compound & space group & method & energy separation to the next valence band of the same spin [eV] \\
\hline
CuTi$_2$F$_{11}$ & P1, #1 & ML-r2SCAN & 0.010 \\
C$_2$H$_7$MnO$_8$P & P2$_1$/c, #14 & ML-r²SCAN+U & 0.005 \\
BaCu(TeO3)2 & C2/c & ML-r2SCAN & 0.004 \\
Sr$_3$CrFe$_{12}$BiO$_{25}$ & P3, #143 & ML-r²SCAN+U & 0.040 \\
YBi$_3$Cr$_4$O$_{12}$ & Pm, #6 & ML-r²SCAN+U & 0.025 \\
Co(S2O5)(HSO3) & P21/c & ML-r²SCAN+U & 0.008 \\
Zn$_6$NiMnO$_8$ & P4/mmm, #123 & ML-r²SCAN+U & 0.025 \\
MgCo$_2$CuO$_4$ & P6$_3$, #173 & ML-r²SCAN+U & 0.006 \\
Li$_2$MnCl$_4$ & C2/c, #15 & ML-r²SCAN+U & 0.012 \\
MnScF$_5$ & Immm, #71 & ML-r²SCAN+U & 0.704 \\
Mg$_2$Mn$_3$Co$_2$O$_{11}$ & R3, #146 & ML-r²SCAN+U & 0.013 \\
LiSr$_2$Mn$_2$N$_3$ & C2/c, #15 & ML-r2SCAN & 0.024 \\
Ti$_2$Mn$_3$V$_2$SbO$_{14}$ & C2/c, #15 & ML-r²SCAN+U & 0.016 \\
Li$_5$CoF$_8$ & Cmmm, #65 & ML-r²SCAN+U & 0.011 \\
Rb$_5$K$_2$Ag$_8$V$_5$O$_{20}$ & P1, #1 & ML-r²SCAN+rVV10 & 0.111 \\
Li2IrF6 & P42/mnm & ML-r2SCAN & 0.001 \\
SrGa$_2$VO$_6$ & C2/c, #15 & ML-r²SCAN+U & 0.005 \\
InAl2CrS6 & C2/c & ML-r2SCAN & 0.019 \\
Pb$_2$BiPu$_3$O$_{12}$ & R$\bar{3}$m, #166 & ML-r2SCAN & 0.157 \\
ScTaVO$_6$ & P4$_2$nm, #102 & ML-r²SCAN+U & 0.000 \\
CsV(HPS$_3$)$_2$ & Cmc2$_1$, #36 & ML-r²SCAN+U & 0.016 \\
Mn$_2$Ga$_2$FeTe$_2$O$_{10}$ & R3m, #160 & ML-r²SCAN+U & 0.019 \\
K$_3$CuCo$_2$F$_9$ & P$\bar{3}$m1, #164 & ML-r²SCAN+U & 0.027 \\
Bi$_4$FeAl$_3$O$_{12}$ & R3c, #161 & ML-r²SCAN+U & 0.003 \\
Rb$_3$Ni$_2$F$_7$ & I4/mmm, #139 & ML-r²SCAN+U & 0.000 \\
HfCoNi$_4$O$_7$ & P1, #1 & ML-r²SCAN+U & 0.024 \\
K4Lu3UFe2S10 & No. 146 & ML-r²SCAN+rVV10 & 0.189 \\
NaUI$_4$Cl$_2$ & C2, #5 & ML-r²SCAN+U & 0.044 \\
LaCoSn2As4O16 & P21/m & ML-r²SCAN+U & 0.012 \\
CaCuZn$_2$F$_8$ & Cmmm, #65 & ML-r2SCAN & 0.631 \\
Be$_4$NiFe$_3$(SO$_4$)$_4$ & Pm, #6 & ML-r²SCAN+U & 0.060 \\
SrTi$_2$Fe$_2$P$_4$O$_{17}$ & P4/mmm, #123 & ML-r²SCAN+U & 0.002 \\